Learned estimates of DFT results for known or invented materials (not first-principles results).

InOCl (P2_1/c, #14) / ML-r2SCAN+rVV10 / estimated band gap 2.7 eV